formula	symmetry	case	method	remark	result
Sr2BiAlO6	I4/m	-	ML-r2SCAN	-	modulus of rigidity 82 GPa
phenacite-type zinc orthogermanate	-	neutral vacancy on the O sublattice, O-rich conditions	ML-r2SCAN	-	E_f 3.78 eV
BaZn4Sn2As4Se4	P-1, No. 2	-	ML-r2SCAN	-	m_h* 0.48 m₀
HgBe4TeSe4	I-4m2, No. 119	-	ML-r²SCAN+rVV10	-	estimated band gap 1.84 eV
Sr2TaN3	C2/c, No. 15	W atom occupying a Ta lattice site	ML-r²SCAN with HSE06 band edges	further charges may be stable	trap level E_t − E_v (0/-1) 3.12 eV
Be(0001) on K-ended KMgF3(001) (cubic perovskite structure)	-	-	ML-r²SCAN+rVV10	this method failed a lab check	work of separation 0.23 J/m²
Ca2Zn2Sn2Cl9F3	P-1, No. 2	-	ML-r2SCAN	-	m_e* 1.18 m₀
Ba(SH)Br	Amm2, No. 38	-	ML-r2SCAN	-	m_h* 1.73 m₀